Estimated by a model fitted to DFT

ML-r²SCAN+rVV10 run on Cmcm CaAg (010) covered by I41md tantalum arsenide (001) finished: ideal work of separation (W_sep) = 2.03 J m-2
ML-r²SCAN+rVV10 run on Pbcn ditungsten carbide (010) covered by Pm-3m MgAg (111) finished: ideal work of separation (W_sep) = 3.1 J m-2
ML-r²SCAN+rVV10 run on Pnma NiSi(001) on Pnnm FeP2(010) (remark: this method failed a lab check: work of separation) finished: ideal work of separation (W_sep) = 3 J m-2
ML-r²SCAN+rVV10 run on F-43m cadmium sulfide (100) covered by P4/nmm lanthanum copper oxyselenide (102) finished: ideal work of separation (W_sep) = 0.87 J m-2
ML-r²SCAN+rVV10 run on Cmc21 rubidium trisulfide (110) covered by Fm-3m rubidium fluoride (100) finished: ideal work of separation (W_sep) = 0.21 J m-2
ML-r²SCAN+rVV10 run on P63/mmc strontium (0001) covered by Fm-3m titanium carbide (100) finished: ideal work of separation (W_sep) = 1.61 J m-2
ML-r²SCAN+rVV10 run on P63/mmc Mo2GaC(0001) on Fm-3m PtIn2(111) finished: ideal work of separation (W_sep) = 2.99 J m-2
ML-r²SCAN+rVV10 run on P63/mmc RhTe(10-10) on F-43m GaP(100) (remark: this method failed a lab check: work of separation) finished: ideal work of separation (W_sep) = 1.72 J m-2